Output of a DFT surrogate for materials that may not exist (not first-principles results).

Compound & Symmetry & Method & Result \\
\hline
CaLaGa3OS6 & #4 & ML-r2SCAN meta-GGA & electronic polarisability 36.8 Å³ per formula unit \\
Ag7Mg12 intermetallic & #2 & ML-r2SCAN meta-GGA & magnetic moment 0.000 μB/atom \\
lanthanum tantalum hydride La5Ta2H7 & #65 & ML-r2SCAN meta-GGA & cohesive energy including spin-orbit coupling 4.19 eV per atom \\
GeBi3 & #166 & ML-r2SCAN+rVV10 & R at λ = 633 nm 77.9 % \\